Estimated by a model fitted to DFT

## Ir2Si(001) covered by HfIr3(100)
ML-predicted r²SCAN+rVV10 results
work of separation: 4.97 J/m²

## Pt(100) covered by Ru5Si3(110)
ML-predicted r²SCAN+rVV10 results
work of separation: 4.88 J/m²